Machine-learning estimates, not calculations

ML-r²SCAN+rVV10 predicts that the spinel-structured ZnGa₂O₄(001)/Ni(111) interface (remark: this method failed a lab check: a work of adhesion's change between two substrates) has an interfacial cleavage energy of 1.67 J m-2.

ML-r²SCAN+rVV10 gives P4/mmm MnPd(110)/I4̄2d CuInSe₂(110) (remark: this method failed a lab check: work of separation) a work of separation (WoS) of 1.62 J m-2.

ML-r²SCAN+rVV10 predicts that Fm3̄m NiSi₂(110)/Fm3̄m K₂O(111) (remark: this method failed a lab check: work of separation) has a work of separation (WoS) of 0.63 J m-2.

ML-r²SCAN+rVV10 gives Cm ScAl₃N₄(010) [wurtzite (11-20)]/Pbcm TlF(100) a work of separation (WoS) of 0.73 J m-2.